Values estimated by a neural network for real and hypothetical materials (not first-principles results):

[ML-r2SCAN shifted to the HSE06 gap] CaAl2O(BO3)2 [#155]: refractive index along the c axis at 589 nm = 1.53
[ML-r2SCAN shifted to the HSE06 gap + SOC] MnPb3S4 (manganese lead sulfide) [#65]: refractive index along the c axis at 589 nm = 4.39
[ML-r2SCAN+rVV10 shifted to the HSE06 gap] SrGdCuTe2Se [P-1]: refractive index along the c axis at 589 nm = 3.26
[ML-r2SCAN+rVV10 shifted to the HSE06 gap] RbLaSe2 (rubidium lanthanum selenide) [#166]: refractive index along the c axis at 589 nm = 2.25